Machine-learning estimates, not calculations

Y at the Si position neighboring Li at the Si position in sinoite (disilicon dinitride oxide) was studied in estimated HSE06, where its pair binding energy (Fermi energy at the valence band edge, positive if bound) equals 1.45 eV.
La at the Zr position neighboring B at the Zr position in monoclinic zirconium oxide (P21/c) was studied in ML-predicted HSE06, where its pair binding energy (B_Zr[2+] + La_Zr[0] → (B_Zr-La_Zr)[2+], positive if bound) equals 1.54 eV.
Within ML-predicted r²SCAN, H diffusing interstitially in strontium titanium oxide (I4/mcm) (tetragonal, singly negative) is found to have a migration barrier of 0.88 eV.
Within ML-HSE06, an interstitial Na atom neighboring Cl at the C position in 4H-silicon carbide (P63mc) is found to have a pair binding energy (Cl_C[2+] + Na_i[+] → (Cl_C-Na_i)[3+], positive if bound) of -0.58 eV.
Within ML-estimated HSE06, Na at the Al position neighboring Cl at the O position in α-aluminium oxide is found to have a pair binding energy (Cl_O[+] + Na_Al[+] → (Cl_O-Na_Al)[2+], positive if bound) of 1.03 eV.
An interstitial F atom neighboring Y at the Si position in low quartz (silicon dioxide) was studied in ML-predicted HSE06, where its pair binding energy (Y_Si[-] + F_i[-] → (Y_Si-F_i)[2-], positive if bound) equals -0.19 eV.
An interstitial H atom neighboring K at the Ga position in gallium(III) nitride was studied in ML-estimated HSE06 (remark: shallow levels aren't counted), where its charge-state transition level (-/0) under the CBM equals 2.28 eV.
An interstitial vanadium atom neighboring Nb at the La position in hexagonal lanthanum(III) oxide was studied in ML-HSE06, where its pair binding energy (Fermi energy at mid-gap, positive if bound) equals 0.11 eV.